Values estimated by a neural network (not calculations):

[ML-r2SCAN+rVV10 with HSE06 band edges] Bi₄Te₃ (10-14)/cubic CdSe (110) heterojunction: valence band offset (film relative to the substrate) = 1.28 eV